Bi2O3 (010) deposited on tetragonal HfO2 (101) | ML-r²SCAN+rVV10 | interface dipole -1.2 eV
tetragonal HfO2 (001) deposited on SmSF (001) | ML-r²SCAN+rVV10 | interface dipole -0.1 eV
BaMg2As2 (0001) deposited on Gd3BiO3 (20-1), coincidence cell 2 | ML-r²SCAN+rVV10 | interface dipole 0.0 eV
Rb2HgO2 (001) deposited on CaMg2As2 (0001) | ML-r²SCAN+rVV10 | interface dipole -3.0 eV
InGaAs2 (112) [zincblende (110)] deposited on trigonal La2O3 (0001) | ML-r²SCAN+rVV10 | interface dipole 1.2 eV
AlSb (110) deposited on Si2N2O (010) | ML-r²SCAN+rVV10 | interface dipole -0.6 eV
RbO (001) deposited on BeTe (110) | ML-r²SCAN+rVV10 | interface dipole -2.2 eV
K3Sb (0001) deposited on Rb2PtCl6 (111) | ML-r²SCAN+rVV10 | interface dipole -2.8 eV